Estimates, from a fitted model

Columns: ML-estimated thermal conductivity k [W/m·K]; ML-estimated bulk modulus B [GPa]
Cs2AlSn2: 0.70, 15.1
Na3AsSe4: 0.94, 22.9
Bi2Rb3Br6Cl3: 0.267, 14.8
CdSnSb2: 3.41, 47.9
Sb1.6As0.4: 6.5, 41.9
Ba0.19Sr0.81SnO3: 3.22, 166
CuLuTe: 12.1, 62
ZnAgCl3: 0.500, 19.7
Pnma RbKSe: 1.26, 17.1
K5GeAs3: 1.00, 19.4
Sn3Te4F: 0.66, 32.8
CuTiSO6: 2.60, 65
Tm4Ge2S3O7: 2.30, 121
LiLaF4: 4.14, 77
ZnMg4BaSb4: 1.78, 37.7
MoSn4CaSe3S5: 0.78, 35.8
BaV2: 4.43, 39.6
HfAs3: 6.6, 105
RbAg2I3: 0.164, 11.3
Te5Ti2Zn: 1.12, 37.7
BaAl2GeSe6: 0.69, 34.9
I-42d Tl0.68K0.12Ag0.18AlTe2: 0.449, 23.5
Ba3Si2Se6: 1.04, 34.0
P6_3/mmc CrSe0.8S0.2: 3.61, 72
S0.19Se0.81: 1.29, 14.2
Ge0.3Pb0.7S: 0.60, 38.9
VDy3O7: 1.39, 141
R-3 Ca1.008Mg0.984Mn0.0018Zn0.0012Fe0.005C2O6: 5.7, 98
Ag2Zn3I8: 0.52, 16.5
Fe4H16N2O11: 1.71, 42.3
Fm-3m KSbTe2: 0.79, 25.1
Cu0.45Ag0.5In0.95Sm0.05Te2: 1.29, 37.8